Task: estimate the ML-evGW0 result for monoclinic Na2AsPS4 (P2/c).
Answer: predicted band gap Eg 4.01 eV

Q: What does ML-r2SCAN+rVV10 with HSE06 band edges give for the rhombohedral Ba3Nb2O8(0001)/monoclinic MnPS3(001) heterointerface?
A: The valence band offset of Ba3Nb2O8 with respect to MnPS3 is 1.02 eV.

Task: estimate the ML-r2SCAN+rVV10 with HSE06 band edges result for monolayer WSSe (Se side down) on Hf(0001) (remark: this method failed a lab check).
Answer: n-type barrier height 0.75 eV

Q: What does ML-r2SCAN+rVV10 with HSE06 band edges give for N incorporated on the S sublattice (NS) in orthorhombic CuSbS2 (Pnma) (growth conditions giving the lowest defect formation energy) (remark: further charges may be stable)?
A: The defect formation energy with EF halfway between the VBM and CBM is 2.08 eV.

Task: estimate the ML-r2SCAN+rVV10 result for tetragonal bismuth indium telluride (BiIn2Te4) (P4/nnc).
Answer: bulk modulus K 20.7 GPa

Task: estimate the ML model of the study of a defect (r2SCAN+rVV10, against HSE06's band edges) result for the Cu interstitial (Cu_i) in tetragonal indium gallium antimonide (In3GaSb4) (I-42m) (remark: further charges may be stable).
Answer: ΔHf of the defect at EF = E_VBM + Eg/2 in its most favorable growth limit 0.99 eV

Q: What does ML-HSE06 hybrid DFT give for orthorhombic Mg4InAsTe4 (Imm2)?
A: The predicted band gap Eg is 2.20 eV.

Q: What does ML-r2SCAN meta-GGA give for tetragonal barium iridium oxide (BaIr2O5) (P4/mmm)?
A: The bare plasma frequency ωpl is 3.03 eV.

Task: estimate the ML-r2SCAN+rVV10 result for Ge34As11Te55 glass (remark: a learned potential made the glass).
Answer: density ρ 5.35 g/cm^3

Task: estimate the ML-r2SCAN meta-GGA result for a (211) slab of cubic lanthanum yttrium oxide (LaYO3) (Pm-3m).
Answer: ionization potential (IP) 4.85 eV

Q: What does ML-r2SCAN+rVV10 with HSE06 band edges give for monolayer MoSe2 on 1T-TaS2 (remark: this method failed a lab check)?
A: The n-type barrier height is 1.27 eV.

Q: What does ML-r2SCAN meta-GGA give for rhombohedral lead zirconium titanium oxide (Pb2ZrTiO6) (R3)?
A: The predicted band gap Eg is 3.08 eV.

Q: What does ML-r2SCAN meta-GGA give for hexagonal LiCaPO4 (P6_3) (remark: without LO-TO splitting)?
A: The highest-frequency Γ mode without LO–TO splitting is 1121 cm⁻¹.

Q: What does ML-r2SCAN meta-GGA give for tetragonal lanthanum iron nitride (LaFeN2) (I-42d)?
A: The elastic shear modulus is 44.8 GPa.

Q: What does ML-r2SCAN with HSE06's shift give for NaO0.083N0.278 glass (remark: a learned potential made the glass; this method failed a lab check)?
A: The predicted Tauc gap is 1.98 eV.

Q: What does ML-r2SCAN+rVV10 give for a (331) slab of cubic scandium zirconium sulfide (Sc6ZrS8) (Fm-3m)?
A: The surface energy γ is 1.05 J m-2.